Estimated by a model fitted to DFT

Compound & Theory & Remark & Result \\
\hline
tetragonal BaTiO$_3$ (100) covered by LiPb (10$\bar{1}$1) & ML-estimated r2SCAN+rVV10 & this method failed a lab check: work of separation & work of separation per unit area 1.65 J m-2 \\
I-42d AgInTe2(110) on F-43m HfPdSn(110) & ML-estimated r2SCAN+rVV10 & - & work of separation per unit area 1.97 J m-2 \\
Nb$_6$C$_5$ (110) covered by V$_3$B$_4$ (112) & ML-estimated r2SCAN+rVV10 & - & work of separation per unit area 3.94 J m-2 \\
MgS (100) covered by Ru$_7$B$_3$ (10$\bar{1}$0) & ML-estimated r2SCAN+rVV10 & this method failed a lab check: work of separation & work of separation per unit area 1.5 J m-2 \\
Pm-3m AuZn(111) on Pna21 CdP2(100) & ML-estimated r2SCAN+rVV10 & this method failed a lab check: work of separation & work of separation per unit area 1.23 J m-2 \\
Sr$_3$Ti$_2$O$_7$ (001) covered by Cu$_2$S (101) & ML-estimated r2SCAN+rVV10 & - & work of separation per unit area 0.76 J m-2 \\
Fm-3m Fe3Si(110) on Fm-3m HoS(100) & ML-estimated r2SCAN+rVV10 & - & work of separation per unit area 2.06 J m-2 \\
Fm-3m Rh(111) on Pm-3m ScPt3(111) & ML-estimated r2SCAN+rVV10 & - & work of separation per unit area 4.22 J m-2 \\
Cr$_2$AlC (0001) covered by MoN (10$\bar{1}$1) & ML-estimated r2SCAN+rVV10 & - & work of separation per unit area 4.5 J m-2 \\
ScSi (010) covered by MgCu$_2$ (100) & ML-estimated r2SCAN+rVV10 & - & work of separation per unit area 2.16 J m-2 \\
Y$_3$Ge$_5$ (001) covered by Sn (101) & ML-estimated r2SCAN+rVV10 & - & work of separation per unit area 1.24 J m-2 \\
Ru$_2$Si (001) covered by Hf$_3$Ge (110) & ML-estimated r2SCAN+rVV10 & - & work of separation per unit area 5.23 J m-2 \\
ZrTe (10$\bar{1}$0) covered by MnGa (001) & ML-estimated r2SCAN+rVV10 & - & work of separation per unit area 1.84 J m-2 \\
ZrAl$_3$ (101) covered by SiTe$_2$ (01$\bar{1}$1) & ML-estimated r2SCAN+rVV10 & - & work of separation per unit area 1.79 J m-2 \\
Y(0001) on ScB2(10−11) (aluminium diboride structure) & ML-estimated r2SCAN+rVV10 & this method has passed no lab check, and failed one on pairs that react & interface separation energy 2.68 J m-2 \\
YGe (010) covered by NbGe$_2$ (0001) & ML-estimated r2SCAN+rVV10 & - & work of separation per unit area 2.78 J m-2 \\
interface between RuAl (110) and Ga$_2$O$_3$ (11$\bar{2}$0) (corundum type) & ML-estimated r2SCAN+rVV10 & this method failed a lab check: a work of adhesion's change between two substrates & interface separation energy 2.46 J m-2 \\
TaB$_2$ (0001) covered by Pt$_6$Si$_5$ (001) & ML-estimated r2SCAN+rVV10 & - & work of separation per unit area 4.4 J m-2 \\
TiRe (110) covered by LiZn (111) & ML-estimated r2SCAN+rVV10 & - & work of separation per unit area 2.71 J m-2 \\
WSe$_2$ (0001) covered by hexagonal ZnS (0001)A [4H polytype] & ML-estimated r2SCAN+rVV10 & - & work of separation per unit area 0.22 J m-2 \\
Gd$_3$BiO$_3$ (100) covered by FeP$_2$ (101) & ML-estimated r2SCAN+rVV10 & - & work of separation per unit area 1.97 J m-2 \\
Ti$_3$O (10$\bar{1}$1) covered by SmRh (100) & ML-estimated r2SCAN+rVV10 & - & work of separation per unit area 4.59 J m-2 \\
cubic CuI (111)A covered by Ti$_5$Al$_2$C$_3$ (0001) & ML-estimated r2SCAN+rVV10 & this method failed a lab check: work of separation & work of separation per unit area 1.58 J m-2 \\
Si$_2$N$_2$O (100) covered by Nb$_2$O$_5$ (100) & ML-estimated r2SCAN+rVV10 & - & work of separation per unit area 2.98 J m-2 \\